Estimates, from a fitted model

Table. ML-estimated rigidity [GPa].
Au₂IBrF₁₆: 7.7
Nb₂P₀.₁As₀.₉C: 126
Dy3AlB: 41.4
Fe₀.₉Ni₀.₁: 68
Fm-3m PC: 139
Y0.25Ho0.75AgGe: 55
Ag4Ho3Te16: 17.4
Fe85Sn15: 60
Al₁₇Gd₂: 46.2
Al₀.₈Co₆.₃₂W₀.₈₇₁₂Mo₀.₀₀₈₈: 102
KY(SeO4)2: 25.5
Ti₃Si₀.₅₁Ge₀.₄₉C₂: 134
Fe₂Ca₃Si₂Ge: 41.6
Zn3Bi2: 15.1
Ti₀.₉₉Zr₀.₀₁B₁.₉₇: 262
Ni₁.₇Rh₀.₃: 84
Sm2BaAl2O7: 99
Nb3Ga4FeO15: 73
B₀.₉₉₅Bi₀.₉₉₅Fe₀.₁₈Mg₀.₀₈O₄Zn₀.₇₄: 41.1
YTi20V2: 41.3
TiBa₆Se₈: 20.7
Bi₀.₁Ga₀.₉: 20.6
Cu₃Al₃Ge₃HO₁₄: 57
NiHfF6: 31.2